crystal, space group, case, method, remark, ionization potential (IP) [eV]
C6H5N3, "P2_1/c, no. 14", (100) facet, ML-r²SCAN, -, 5.63
BHMg2O4, "Pnma, no. 62", (031) facet, ML-r2SCAN+rVV10, -, 5.87
rubidium europium chromium oxide RbEuCr2O8, "C2/m, no. 12", (111) facet, ML-r²SCAN, -, 7.00
Cs6LaSb3, "P2_1/m, no. 11", (101) facet, ML-r²SCAN, -, 1.94
Lu2Cd3Se5S, P1, (-132) surface, ML-r2SCAN+rVV10, -, 5.95
MnSiO3, R-3, (11-20) surface, ML-r²SCAN, -, 5.47
Cu3NbTe2Se2, Cmm2, (110) surface, ML-r2SCAN+rVV10, -, 4.61
Sm2MgS4, Fd-3m, (110) surface, ML-r²SCAN, 4f levels left out, 5.45